ML-DFT-r2SCAN predicts that CuSc$_{2}$Sb (space group I4/mmm) has an atomisation energy per atom of 4.2 eV per atom.
ML-DFT-r2SCAN predicts that Al$_{11}$Cu$_{2}$ (space group I-43m) has an atomisation energy per atom of 3.7 eV per atom.
ML-r2SCAN+rVV10 predicts that C20H12MnN8Pd (space group P-1) has an atomisation energy per atom of 5.4 eV per atom.
ML-DFT-r2SCAN predicts that NiHfLiP (space group F-43m) has an atomisation energy per atom of 4.7 eV per atom.
ML-DFT-r2SCAN predicts that SnCo$_{2}$ScSb (space group P4/nmm) has an atomisation energy per atom of 4.1 eV per atom.
ML-r2SCAN+rVV10 gives BiEu$_{2}$SrPd$_{3}$As$_{2}$ (space group Amm2) an atomisation energy per atom of 4.2 eV per atom.
ML-r2SCAN+rVV10 gives AgZnSr$_{2}$C$_{2}$ (space group Fmmm) an atomisation energy per atom of 4.2 eV per atom.
ML-DFT-r2SCAN predicts that LiFeCu3Ag3As2Se10 (space group P212121) has an atomisation energy per atom of 3.1 eV per atom.
ML-DFT-r2SCAN gives PdRuGaAu (space group F-43m) an atomisation energy per atom of 4.2 eV per atom.
ML-DFT-r2SCAN predicts that Mn12SnPdPb2 (space group R-3m) has an atomisation energy per atom of 3.2 eV per atom.
ML-r2SCAN+rVV10 gives Tl$_{4}$ThPo$_{4}$ (space group C2/m) an atomisation energy per atom of 3.3 eV per atom.
ML-r2SCAN+rVV10 predicts that Hg$_{7}$Mg$_{5}$As$_{8}$ (space group P3m1) has an atomisation energy per atom of 2.1 eV per atom.